Formula & Theory & Remark & Result \\
\hline
BaTiO$_{3}$/LaLu$_{0.25}$Al$_{0.75}$O$_{3}$ heterojunction, pseudomorphic on Sr$_{0.5}$Pb$_{0.5}$SnO$_{3}$(001) & an ML model of a dielectric-dependent hybrid+SOC & this method failed a lab check & CBO (LaAl$_{0.75}$Lu$_{0.25}$O$_{3}$ relative to BaTiO$_{3}$) 2.81 eV \\
BiScO$_{3}$/LaGaO$_{3}$ heterojunction, pseudomorphic on CaZrO$_{3}$(001) & an ML model of a dielectric-dependent hybrid+SOC & this method failed a lab check & CBO (LaGaO$_{3}$ relative to BiScO$_{3}$) 1.14 eV \\
β-In$_{0.5}$Al$_{0.5}$GaO$_{3}$/β-Ga$_{2}$O$_{3}$ heterojunction, pseudomorphic on β-Al$_{0.25}$In$_{0.25}$Ga$_{1.5}$O$_{3}$(010) & an ML model of a dielectric-dependent hybrid+SOC & this method failed a lab check & CBO (β-Ga$_{2}$O$_{3}$ relative to β-Al$_{0.5}$In$_{0.5}$GaO$_{3}$) 0.06 eV \\
β-AlGa$_{0.5}$In$_{0.5}$O$_{3}$/β-Ga$_{1.5}$Al$_{0.5}$O$_{3}$ heterojunction, pseudomorphic on β-In$_{0.25}$Ga$_{1.75}$O$_{3}$(−201) & an ML model of a dielectric-dependent hybrid+SOC & this method failed a lab check & CBO (β-Al$_{0.5}$Ga$_{1.5}$O$_{3}$ relative to β-AlIn$_{0.5}$Ga$_{0.5}$O$_{3}$) -0.08 eV \\
BiSc$_{0.75}$Al$_{0.25}$O$_{3}$/PbSnO$_{3}$ heterojunction, pseudomorphic on KNbO$_{3}$(001) & an ML model of a dielectric-dependent hybrid+SOC & this method failed a lab check & CBO (PbSnO$_{3}$ relative to BiAl$_{0.25}$Sc$_{0.75}$O$_{3}$) -0.47 eV \\
Bi$_{0.5}$La$_{0.5}$LuO$_{3}$/YInO$_{3}$ heterojunction, pseudomorphic on NdGaO$_{3}$(001) & an ML model of a dielectric-dependent hybrid+SOC & this method failed a lab check & CBO (YInO$_{3}$ relative to La$_{0.5}$Bi$_{0.5}$LuO$_{3}$) 0.29 eV \\
LaGaO$_{3}$/K$_{0.5}$Ag$_{0.5}$Nb$_{0.75}$Sb$_{0.25}$O$_{3}$ heterojunction, pseudomorphic on LaAl$_{0.5}$Lu$_{0.5}$O$_{3}$(001) & an ML model of a dielectric-dependent hybrid+SOC & this method failed a lab check & CBO (K$_{0.5}$Ag$_{0.5}$Nb$_{0.75}$Sb$_{0.25}$O$_{3}$ relative to LaGaO$_{3}$) -2.45 eV \\
PbHf0.75Sn0.25O3/NaTaO3 on BaZrO3(001) & an ML model of a dielectric-dependent hybrid+SOC & this method failed a lab check & CBO (NaTaO$_{3}$ relative to PbHf$_{0.75}$Sn$_{0.25}$O$_{3}$) -0.32 eV \\
β-AlGa$_{0.75}$In$_{0.25}$O$_{3}$/β-Ga$_{1.75}$In$_{0.25}$O$_{3}$ heterojunction, pseudomorphic on β-Al$_{0.5}$Ga$_{1.5}$O$_{3}$(010) & an ML model of a dielectric-dependent hybrid+SOC & this method failed a lab check & CBO (β-In$_{0.25}$Ga$_{1.75}$O$_{3}$ relative to β-AlIn$_{0.25}$Ga$_{0.75}$O$_{3}$) -0.88 eV \\
AgTaO$_{3}$/SrSn$_{0.5}$Hf$_{0.5}$O$_{3}$ heterojunction, pseudomorphic on LaScO$_{3}$(001) & an ML model of a dielectric-dependent hybrid+SOC & this method failed a lab check & CBO (SrHf$_{0.5}$Sn$_{0.5}$O$_{3}$ relative to AgTaO$_{3}$) 2.41 eV \\
KTaO$_{3}$/BiAlO$_{3}$ heterojunction, pseudomorphic on GdScO$_{3}$(001) & an ML model of a dielectric-dependent hybrid+SOC & this method failed a lab check & CBO (BiAlO$_{3}$ relative to KTaO$_{3}$) -0.36 eV \\
BiLuO$_{3}$/Ba$_{0.5}$Sr$_{0.5}$Zr$_{0.75}$Sn$_{0.25}$O$_{3}$ heterojunction, pseudomorphic on AgTa$_{0.25}$Nb$_{0.75}$O$_{3}$(001) & an ML model of a dielectric-dependent hybrid+SOC & this method failed a lab check & CBO (Ba$_{0.5}$Sr$_{0.5}$Zr$_{0.75}$Sn$_{0.25}$O$_{3}$ relative to BiLuO$_{3}$) 0.88 eV \\
YIn$_{0.75}$Sc$_{0.25}$O$_{3}$/Ba$_{0.5}$Pb$_{0.5}$Zr$_{0.5}$Sn$_{0.5}$O$_{3}$ heterojunction, pseudomorphic on BaZrO$_{3}$(001) & an ML model of a dielectric-dependent hybrid+SOC & this method failed a lab check & CBO (Ba$_{0.5}$Pb$_{0.5}$Zr$_{0.5}$Sn$_{0.5}$O$_{3}$ relative to YSc$_{0.25}$In$_{0.75}$O$_{3}$) -0.21 eV \\
Sr$_{0.5}$Pb$_{0.5}$Zr$_{0.75}$Hf$_{0.25}$O$_{3}$/KNbO$_{3}$ heterojunction, pseudomorphic on SrSn$_{0.25}$Ti$_{0.75}$O$_{3}$(001) & an ML model of a dielectric-dependent hybrid+SOC & this method failed a lab check & CBO (KNbO$_{3}$ relative to Sr$_{0.5}$Pb$_{0.5}$Zr$_{0.75}$Hf$_{0.25}$O$_{3}$) -2.05 eV \\
β-Al$_{1.25}$In$_{0.25}$Ga$_{0.5}$O$_{3}$/β-Ga$_{1.25}$Al$_{0.75}$O$_{3}$ heterojunction, pseudomorphic on β-In$_{0.25}$Ga$_{1.75}$O$_{3}$(010) & an ML model of a dielectric-dependent hybrid+SOC & this method failed a lab check & CBO (β-Al$_{0.75}$Ga$_{1.25}$O$_{3}$ relative to β-Al$_{1.25}$In$_{0.25}$Ga$_{0.5}$O$_{3}$) -0.01 eV \\
β-In$_{0.25}$Al$_{0.75}$GaO$_{3}$/β-Al$_{1.25}$In$_{0.25}$Ga$_{0.5}$O$_{3}$ heterojunction, pseudomorphic on β-AlGaO$_{3}$(010) & an ML model of a dielectric-dependent hybrid+SOC & this method failed a lab check & CBO (β-Al$_{1.25}$In$_{0.25}$Ga$_{0.5}$O$_{3}$ relative to β-Al$_{0.75}$In$_{0.25}$GaO$_{3}$) 0.25 eV \\
KNbO3/AgNbO3 on KNbO3(001) & an ML model of a dielectric-dependent hybrid+SOC & this method failed a lab check & CBO (AgNbO$_{3}$ relative to KNbO$_{3}$) 0.01 eV \\
La$_{0.5}$Bi$_{0.5}$Al$_{0.75}$In$_{0.25}$O$_{3}$/Ca$_{0.5}$Ba$_{0.5}$SnO$_{3}$ heterojunction, pseudomorphic on KTaO$_{3}$(001) & an ML model of a dielectric-dependent hybrid+SOC & this method failed a lab check & CBO (Ba$_{0.5}$Ca$_{0.5}$SnO$_{3}$ relative to La$_{0.5}$Bi$_{0.5}$Al$_{0.75}$In$_{0.25}$O$_{3}$) -1.12 eV \\
BiInO$_{3}$/SrTi$_{0.5}$Sn$_{0.5}$O$_{3}$ heterojunction, pseudomorphic on BaSn$_{0.5}$Ti$_{0.5}$O$_{3}$(001) & an ML model of a dielectric-dependent hybrid+SOC & this method failed a lab check & CBO (SrSn$_{0.5}$Ti$_{0.5}$O$_{3}$ relative to BiInO$_{3}$) 0.53 eV \\
PbTi$_{0.5}$Zr$_{0.5}$O$_{3}$/Sr$_{0.5}$Ba$_{0.5}$TiO$_{3}$ heterojunction, pseudomorphic on PrScO$_{3}$(001) & an ML model of a dielectric-dependent hybrid+SOC & this method failed a lab check & CBO (Ba$_{0.5}$Sr$_{0.5}$TiO$_{3}$ relative to PbZr$_{0.5}$Ti$_{0.5}$O$_{3}$) -0.57 eV \\
KNb$_{0.75}$Ta$_{0.25}$O$_{3}$/SrSnO$_{3}$ heterojunction, pseudomorphic on KTaO$_{3}$(001) & an ML model of a dielectric-dependent hybrid+SOC & this method failed a lab check & CBO (SrSnO$_{3}$ relative to KTa$_{0.25}$Nb$_{0.75}$O$_{3}$) 0.87 eV \\
LaY$_{0.75}$Al$_{0.25}$O$_{3}$/Pb$_{0.5}$Sr$_{0.5}$TiO$_{3}$ heterojunction, pseudomorphic on LaAl$_{0.5}$In$_{0.5}$O$_{3}$(001) & an ML model of a dielectric-dependent hybrid+SOC & this method failed a lab check & CBO (Sr$_{0.5}$Pb$_{0.5}$TiO$_{3}$ relative to LaAl$_{0.25}$Y$_{0.75}$O$_{3}$) -3.17 eV \\
SrTiO3/K0.5Ag0.5Ta0.5Nb0.5O3 on LSAT(001) & an ML model of a dielectric-dependent hybrid+SOC & this method failed a lab check & CBO (K$_{0.5}$Ag$_{0.5}$Ta$_{0.5}$Nb$_{0.5}$O$_{3}$ relative to SrTiO$_{3}$) -0.39 eV \\
β-Ga$_{1.75}$In$_{0.25}$O$_{3}$/β-Al$_{1.25}$In$_{0.25}$Ga$_{0.5}$O$_{3}$ heterojunction, pseudomorphic on β-Al$_{0.75}$In$_{0.5}$Ga$_{0.75}$O$_{3}$(001) & an ML model of a dielectric-dependent hybrid+SOC & this method failed a lab check & CBO (β-Al$_{1.25}$In$_{0.25}$Ga$_{0.5}$O$_{3}$ relative to β-In$_{0.25}$Ga$_{1.75}$O$_{3}$) 0.75 eV \\
NaSb$_{0.25}$Ta$_{0.75}$O$_{3}$/PbTiO$_{3}$ heterojunction, pseudomorphic on BiSc$_{0.75}$In$_{0.25}$O$_{3}$(001) & an ML model of a dielectric-dependent hybrid+SOC & this method failed a lab check & CBO (PbTiO$_{3}$ relative to NaTa$_{0.75}$Sb$_{0.25}$O$_{3}$) -0.58 eV \\
PbTiO$_{3}$/LaScO$_{3}$ heterojunction, pseudomorphic on BaTiO$_{3}$(001) & an ML model of a dielectric-dependent hybrid+SOC & this method failed a lab check & CBO (LaScO$_{3}$ relative to PbTiO$_{3}$) 2.76 eV \\
β-AlGaO$_{3}$/β-In$_{0.25}$Al$_{0.75}$GaO$_{3}$ heterojunction, pseudomorphic on β-AlGaO$_{3}$(001) & an ML model of a dielectric-dependent hybrid+SOC & this method failed a lab check & CBO (β-Al$_{0.75}$In$_{0.25}$GaO$_{3}$ relative to β-AlGaO$_{3}$) -0.58 eV \\
PbTiO$_{3}$/LaY$_{0.5}$Al$_{0.5}$O$_{3}$ heterojunction, pseudomorphic on SrTiO$_{3}$(001) & an ML model of a dielectric-dependent hybrid+SOC & this method failed a lab check & CBO (LaAl$_{0.5}$Y$_{0.5}$O$_{3}$ relative to PbTiO$_{3}$) 3.20 eV \\
NaSb$_{0.5}$Ta$_{0.5}$O$_{3}$/SrSnO$_{3}$ heterojunction, pseudomorphic on PbTiO$_{3}$(001) & an ML model of a dielectric-dependent hybrid+SOC & this method failed a lab check & CBO (SrSnO$_{3}$ relative to NaTa$_{0.5}$Sb$_{0.5}$O$_{3}$) -0.73 eV \\
KNbO3/AgNbO3 on La0.5Bi0.5Al0.25Sc0.75O3(001) & an ML model of a dielectric-dependent hybrid+SOC & this method failed a lab check & CBO (AgNbO$_{3}$ relative to KNbO$_{3}$) 0.03 eV \\
CaZrO3/La0.5Y0.5AlO3 on SrTiO3(001) & an ML model of a dielectric-dependent hybrid+SOC & this method failed a lab check & CBO (La$_{0.5}$Y$_{0.5}$AlO$_{3}$ relative to CaZrO$_{3}$) 0.82 eV \\
Sr0.5Ca0.5SnO3/SrTiO3 on SrHf0.25Ti0.75O3(001) & an ML model of a dielectric-dependent hybrid+SOC & this method failed a lab check & CBO (SrTiO$_{3}$ relative to Sr$_{0.5}$Ca$_{0.5}$SnO$_{3}$) -0.32 eV \\